Predictions of a model fitted to DFT for known or invented materials (not simulated directly).

With ML-HSE06 with spin–orbit coupling, we obtain for the junction between Ga0.375In0.625Sb and In0.0625Al0.9375As0.375Sb0.625, strained to In0.875Ga0.125Sb (001) (remark: this method failed a lab check) an electron barrier from the first layer into the second of 0.46 eV. With ML-r²SCAN, we obtain for cubic CuCr4VS8 (F-43m) a mean electron effective mass of 2.30 electron masses. Calculations on monoclinic CaLuAlSiO6 (P2_1/m) with ML-r²SCAN yield a mean lattice thermal conductivity with one isotope of each element at 300 K by the Boltzmann equation in r2SCAN of 5.6 W/(m K). With ML-r²SCAN with HSE06 band edges, we obtain for a C-for-N substitution (C_N) in orthorhombic YSi3N5 (P2_12_12_1) (growth conditions most conducive to defect formation) (remark: further charges may be stable) a formation energy with Fermi level in mid gap of 1.51 eV. Calculations on the (010) orthorhombic K2TeS3 surface (Cmc2_1) (from the bulk band edges) with ML-HSE yield an ionization potential of 4.97 eV. Calculations on orthorhombic MgMn3GaGeO8 (Imma) with ML-r²SCAN+U and HSE06 yield a static dielectric constant of 11.0. Calculations on a-Si0.51Mg0.38B0.11O1.565 with ML-r²SCAN with HSE06's shift (remark: a learned potential made the glass; this method failed a lab check) yield an estimated Tauc gap of 6.22 eV. Calculations on a vacancy on the Sb sublattice (V_Sb) in cubic Sc3Au3Sb4 (I-43d) with ML-r²SCAN with HSE06 band edges (remark: further charges may be stable) yield a transition level above valence band (+1/0) of 0.67 eV. With ML-HSE, we obtain for a-Si0.85Ta0.15O2.075 (remark: a learned potential made the glass) an estimated gap with tail states of 5.67 eV. With ML-r²SCAN, we obtain for the AuIn/amorphous SiO2 interface (remark: a learned potential made the glass; this method failed a lab check) an effective work function of 4.05 eV. With ML-r²SCAN+rVV10, we obtain for monoclinic Ta4Pd3Se12 (C2/m) a formation energy of -0.72 eV per atom. Calculations on the (11-20) hexagonal FeCo2SO3F6 surface (P6_3mc) (from the bulk band edges) with ML-r²SCAN+U yield an ionization potential of 7.31 eV. With ML-r²SCAN+rVV10 with HSE06 band edges, we obtain for Se on the Be site (Se_Be) in tetragonal Be2SnSe4 (I-4) (remark: further charges may be stable) a transition level above valence band (+1/0) of 0.64 eV. Calculations on orthorhombic NpV2PoO8 (Imm2) with ML-HSE yield an estimated band gap of 1.08 eV. With ML-r²SCAN, we obtain for rhombohedral La10YCoGe2 (R3m) a bulk modulus of 32.1 GPa. With ML-r²SCAN, we obtain for crystalline VTi on amorphous ZrO2 with 4.5 O/nm² between them (remark: a learned potential made the glass; this method failed a lab check) an effective work function of 3.57 eV.